Surrogate-model predictions

Crystal & Space group & System & Theory & Remark & Result \\
\hline
4H-silicon carbide & - & Cu$_\text{Si}$-N$_\text{i}$ complex & estimated HSE06 hybrid DFT & shallow levels aren't counted & (+2/+1) level relative to the valence band maximum 0.04 eV \\
monoclinic HfO2 & P21/c & interstitial Fe next to interstitial N & estimated HSE06 hybrid DFT & shallow levels aren't counted & (-2/-3) level relative to the valence band maximum 4.48 eV \\
aluminum nitride (AlN) & - & Re$_\text{Al}$-N$_\text{i}$ complex & estimated HSE06 hybrid DFT & shallow levels aren't counted & (+1/0) level relative to the valence band maximum 2.75 eV \\
ordered Hf$_{0.5}$Zr$_{0.5}$O$_{2}$ & Pc & As$_\text{Zr}$-Ti$_\text{Zr}$ complex, an ordered alloy & ML-predicted HSE06 hybrid DFT & shallow levels aren't counted & (+2/+1) level relative to the valence band maximum 0.51 eV \\